formula & space group & theory & predicted band gap [eV] \\
\hline
Yb3Fe12Cu12NiO42 & C2/m & ML-HSE06 & 0.56 \\
CsCa₂W₂ReO₁₂ & C2/c & ML-DD-r2SCANH with spin-orbit coupling & 6.04 \\
ordered Cs₁.₅Rb₀.₅Te & P-4m2 & ML-HSE06 & 2.55 \\
Si15H17Ta3O & P-1 & ML-HSE06 & 1.71 \\
LuCuZn2Se4 & R3m & an ML model of an optimally tuned hybrid with spin-orbit coupling & 2.18 \\
Be₂AlO₂N & R3m & ML-G0W0 with spin-orbit coupling & 8.19 \\
Ag₂SnTeS₂ & Cmc2₁ & ML-HSE06 & 1.12 \\
C₁₆H₂₀Cl₄O₄ & P-1 & ML-HSE06 & 4.87 \\